Formula  Space group  Method  Remark  Result
Mg₂LuLa(110) surface  Fm-3m  ML-PBEsol  -  γ_surf 0.96 J/m^2
ZnNiW₆Ta₂  Cmmm  ML-r²SCAN  -  bulk elastic modulus 258 GPa
Sr2IrO6  P63mc  ML-r²SCAN  -  plasma energy ħω_p 0.73 eV
Co(0001)/α-silicon nitride-structured Si₃N₄(0001)  -  ML-r²SCAN+rVV10  this method failed a lab check  ideal work of separation (W_sep) 2.45 J/m^2
AlYb₃P₆N₁₃  Cc  ML-r²SCAN+rVV10, averaged at 300 K  -  average effective mass of holes 42 m_e
interface of GaPSb (Sb content 25%) with AlGaAs (Al content 18.75%), strained to GaAs (110)  -  ML-HSE06 + spin-orbit coupling  this method failed a lab check  VBM of the first layer relative to the second layer 0.18 eV
tetragonal Bi₂O₂Se(101) contacted by cubic PtIn₂(111)  -  ML-r²SCAN+rVV10 with HSE06 band edges  this method failed a lab check  n-type barrier height -0.47 eV
crystalline Ag3ZrN4 on amorphous ZrO2  -  ML-r²SCAN  a learned potential made the glass  W_sep (unrelaxed) 1.77 J/m^2
Si–Ti–Mg–O glass (27.5 at.% Si, 3.8 at.% Ti, 3.1 at.% Mg and 65.6 at.% O)  -  ML-HSE06  a learned potential made the glass  estimated bandgap with tail states 4.58 eV
Rh₁₅Pd₂₃Fe₁₅  P-6m2  ML-r²SCAN  -  plasma energy ħω_p 3.92 eV
Cr₂SrN₂  Immm  ML-r²SCAN  without LO-TO splitting  highest-frequency Γ mode without LO–TO splitting 631 cm^-1
Ba4Sr2Fe9N8O16  C2/m  ML-r²SCAN  -  bulk elastic modulus 86 GPa